Estimated by a model fitted to DFT

Compound  Case  Method  Binding energy (positive if they attract) (Fermi level at the host's own trapped hole's level) [eV]
ferroelectric orthorhombic HfO₂  Mnᵢ-Liᵢ  surrogate HSE06  -0.53